rhombohedral Al2PbSe2S2 [R3m] / ML-r2SCAN, averaged at 300 K, over all directions / mean hole mass 0.87 mₑ
monoclinic barium tin phosphide (Ba2SnP2) [Cc], (33-1) face, from the bulk band edges / ML-r2SCAN+rVV10 / ionization energy 3.13 eV
orthorhombic potassium barium titanium sulfide (K3BaTiS9) [Pnma], (102) face, from the bulk band edges / ML-HSE06 / ionization energy 4.69 eV
Sr14Ca2Mg10Zn15Au15 [Pmmm] / ML-r2SCAN / predicted band gap 0.00 eV
amorphous Se49Te29Ge18Si4 / ML-r2SCAN with HSE06's shift (remark: a learned potential made the glass; this method failed a lab check) / predicted Tauc gap 1.15 eV
amorphous S66Ge20Se14 / ML-r2SCAN+D3 (remark: a learned potential made the glass) / predicted gap without tail states 2.28 eV
aluminium, dilute In impurity / ML-r2SCAN / heat of solution from its element 0.82 eV
monoclinic TiSnGeO6 [Cm] / ML-r2SCAN and r2SCAN+rVV10 / static dielectric constant 22.7
HfC on Ga2AsSb(001) / ML-r2SCAN with HSE06 band edges (remark: this method failed a lab check) / electron barrier 0.02 eV
trigonal copper aluminum ruthenium oxide (Cu2AlRuO4) [P-3m1] / ML-r2SCAN / mean electron effective mass 4.6 m_e
monoclinic intermetallic NiPt6Cu [C2/m], (010) face / ML-r2SCAN / work function 5.24 eV
Sb2AgSe4 bilayer / ML-r2SCAN+rVV10 (remark: this method failed a lab check) / work of separation 0.379 J/m²